triclinic Cr2CuNiO8 (P1, triclinic)
functional: ML-r2SCAN+U, with HSE06's ε∞
total (electronic + ionic) dielectric constant: 9.2

tetragonal Sc2Pd2W3Re2 (I4/mmm, tetragonal)
functional: ML-r2SCAN+rVV10
shear modulus: 98 GPa

AlP/In0.0625Al0.9375As0.375P0.625 on GaAs(001)
functional: ML-HSE06 + SOC
remark: this method failed a lab check
VBO (AlP − In0.0625Al0.9375As0.375P0.625): -0.18 eV

cubic AuZn(100) contact to cubic ZrO2(111), lattice match 2
functional: ML-r2SCAN+rVV10 with HSE06 band edges
remark: this method failed a lab check
electron injection barrier: 0.85 eV

Au(001) on BaWO4(101) (scheelite structure)
functional: ML-r2SCAN+rVV10 with HSE06 band edges
electron injection barrier: 3.65 eV

Ta3Tl3SnO10 (P2/m)
functional: ML-r2SCAN meta-GGA
hole mass: 1.06 m_0

interface of In0.875Al0.125As with In0.875Al0.125As0.75Sb0.25, strained to In0.6875Ga0.3125As (001)
functional: ML-HSE06 + SOC
remark: this method failed a lab check
CBO (In0.875Al0.125As0.75Sb0.25 − In0.875Al0.125As): 0.06 eV

rhombohedral InTaF6 (R-3m, rhombohedral)
functional: ML-HSE06 hybrid DFT
predicted band-gap energy: 5.06 eV